These calculated values have been blurred a little, so none is exact.

The most negative segregation energy obtained with approximate r2SCAN for the Ti host with N solute at T = 800 K is -0.12 eV.
The approximate r2SCAN (VASP, relaxed) functional places the shift in the Schottky barrier for electrons for Se in a void on the film side of the a-Ti0.50(Si,Ge)0.50/Si0.5Ge0.5 interface (sample 5, site 3, coordinated by 3 Ti, 3 Ge and 2 Si) at about 0.07 eV.
We report the approximate dielectric-dependent hybrid + spin-orbit coupling valence band lineup (LaAl0.5Sc0.5O3 measured from Sr0.5Ca0.5HfO3) for LaAlxSc1−xO3 (x = 0.5)/SrxCa1−xHfO3 (x = 0.5) (substrate: Sr0.5Ca0.5HfO3(001)) as about 0.4 eV.
The table lists the approximate r2SCAN segregation energy from bulk In0.5Ga0.5As for Ge in place of Ga or In at the interface of In0.5Ga0.5As on InP(001) (1.43×10¹⁴ per cm²) as 0.0 eV.
The shift in the Schottky barrier for electrons obtained with approximate r2SCAN (VASP, relaxed) for boron replacing silicon at site 2 (surrounded by 1 Ti and 4 Si) in atomic plane 2 of sample 26 of an amorphous Ti0.50Si0.50 contact on silicon is about 0.0 eV.
Approximate HSE06 | the Si_B–H_i center in cubic boron nitride | Eb (positive means attraction) for neutral defects | about 3.7 eV
For B on Ga's site next to In on Ga's site in wurtzite GaN (P63mc), approximate r2SCAN gives the Eb (positive means attraction) for B_Ga^0 + In_Ga^0 -> (B_Ga–In_Ga)^0 as about 0.3 eV.
The predicted Eb (positive means attraction) for neutral defects for the Ge_Ga–N_i center in hexagonal gallium nitride, using approximate HSE06, is about 1.72 eV.
For Hf on Si's site next to Hf on Si's site in β-Si3N4 (P63/m), we find the approximate HSE06 Eb (positive means attraction) for neutral defects to be 0.2 eV.
This section concerns the v_Te–v_Te center in sphalerite-type cadmium telluride, whose Eb (positive means attraction) for neutral defects in approximate HSE06 is about 0.28 eV.
The approximate r2SCAN functional places the segregation energy from bulk GaN for Cd incorporated on Al or Ga sites at the Al0.25Ga0.75N/GaN(0001) heterojunction interface (2.85×10¹⁴ atoms/cm²) at -0.04 eV.
We report the approximate HSE06 migration barrier along [0 0 1] for diffusion of N-site O via N vacancies in β-silicon nitride (+2 charge state) (remark: At the highest saddle the closed shell isn't the lowest electronic state) as about 5.44 eV.
For reference, the approximate HSE06 + spin-orbit coupling (Ansatz) shift in the Schottky barrier for electrons for P substituting for Si in plane 5 (site 8, 4 Si neighbors) at the a-Ti0.50Si0.50/Si interface, wide sample 1 is about -0.41 eV.
The value we adopt for the approximate r2SCAN+rVV10 with HSE06 band edges Schottky barrier to the valence band of the PtSi(100)/YInO3(11-20) interface (remark: this method failed a lab check: a barrier's change between two metals on one substrate) is about 3.70 eV.
The approximate r2SCAN (Ansatz, relaxing) functional places the average segregation energy per defect for the W Σ5(310) grain boundary with B at interstitial site 1 at -4.48 eV.
Estimated migration barrier along [0 0 1] for migration of the Zn interstitial in orthorhombic disilicon dinitride oxide (neutral) (approximate HSE06): 0.94 eV.
